# Machine-learning estimates (not calculations)

compound; symmetry; theory; result
Zr4SnCl8; R-3m; ML-r²SCAN; plasma frequency 1.67 eV
PtPd₂Se₂; Ibam, No. 72; ML-r²SCAN; plasma frequency 2.64 eV
BaLaAuSi₃; Fmmm, No. 69; ML-r²SCAN; plasma frequency 2.59 eV
ZnAl₃O₅; P3, No. 143; ML-r2SCAN, from the Fermi surface; average unscreened plasma frequency 2.57 eV
Pd₉Sn₂Te; P4/mmm, No. 123; ML-r²SCAN; plasma frequency 2.97 eV
Sr5Mg15Au12; P63/mcm; ML-r²SCAN; plasma frequency 3.53 eV
Sr3Y6In4Ga2Fe9; P2221; ML-r²SCAN; plasma frequency 1.56 eV
BiP₂TeS₃; R-3m, No. 166; ML-r2SCAN+rVV10; plasma frequency 2.17 eV
V₆ReGa; F4₁32, No. 210; ML-r²SCAN; plasma frequency 2.53 eV
BaAg3Au2; Pmm2; ML-r²SCAN; plasma frequency 4.94 eV
LaGdBiO₂; I4mm, No. 107; ML-r²SCAN; plasma frequency 4.40 eV
Sr3Ca2La2Th4Pt12Au; P4mm; ML-r²SCAN; plasma frequency 4.10 eV
NbMoSi₄; P2, No. 3; ML-r²SCAN; plasma frequency 2.74 eV
Y₂CuNi₂; Cmmm, No. 65; ML-r²SCAN; plasma frequency 4.37 eV
Ag₈BiTe₆; R-3, No. 148; ML-r2SCAN+rVV10; plasma frequency 2.18 eV
SrCuAu2; R-3m; ML-r²SCAN; plasma frequency 5.35 eV
Ti2Co2Sn; R-3m; ML-r²SCAN; plasma frequency 2.67 eV
Sr₄Mg₃Zn; P4/mmm, No. 123; ML-r²SCAN; plasma frequency 4.29 eV
Mn₆Ir₂Au; Immm, No. 71; ML-r²SCAN; plasma frequency 2.43 eV
Sc2MnPt9; P4/mmm; ML-r²SCAN; plasma frequency 4.46 eV
TaV₃C₂As₂; P3m1, No. 156; ML-r²SCAN; plasma frequency 3.96 eV
Cu₄Al; Fddd, No. 70; ML-r²SCAN; plasma frequency 8.14 eV
LaY₄Se₅; Imma, No. 74; ML-r²SCAN; plasma frequency 5.33 eV
La₄BO₂S; P2/m, No. 10; ML-r2SCAN+rVV10; plasma frequency 3.24 eV